Learned estimates of DFT results.

compound	theory	electron barrier [eV]
CuAlO2(01−12) covered by V(110)	ML-r²SCAN+rVV10 with HSE06 band edges	1.7
Cu(111) on Li2SiO3(100) (lithium metasilicate structure)	ML-r²SCAN+rVV10 with HSE06 band edges	3.6
ScN(001) covered by Ta(110)	ML-r²SCAN+rVV10 with HSE06 band edges	-0.5
LaScO3(100) covered by Al3Sc(111)	ML-r²SCAN+rVV10 with HSE06 band edges	1.8
RuAl(110) on BeAl2O4(100) (olivine structure)	ML-r²SCAN+rVV10 with HSE06 band edges	5.0
Sn(100) on Mg2SiO4(100) (olivine structure)	ML-r²SCAN+rVV10 with HSE06 band edges	3.5
Hf(0001) on Y2SiO5(−111) (X2 oxyorthosilicate structure)	ML-r²SCAN+rVV10 with HSE06 band edges	2.0
K-terminated KMgF3(001) covered by AgMg(110)	ML-r²SCAN+rVV10 with HSE06 band edges	3.5
Sr-terminated SrHfO3(101) covered by Fe(110)	ML-r²SCAN+rVV10 with HSE06 band edges	2.0
Ag(111) on ZnAl2O4(001) (spinel structure)	ML-r²SCAN+rVV10 with HSE06 band edges	2.5
HfSiO4(100) covered by Re(0001)	ML-r²SCAN+rVV10 with HSE06 band edges	2.7
Ni(001) on Li2O(111) (antifluorite structure)	ML-r²SCAN+rVV10 with HSE06 band edges	4.3
LaGaO3(100) covered by Pt(111)	ML-r²SCAN+rVV10 with HSE06 band edges	2.7
ZnWO4(010) covered by Ru(0001)	ML-r²SCAN+rVV10 with HSE06 band edges	0.6
CuZn(110) on KCl(001) (rock salt structure)	ML-r²SCAN+rVV10 with HSE06 band edges	3.4
ZnAl2O4(001) covered by Cu(001)	ML-r²SCAN+rVV10 with HSE06 band edges	2.4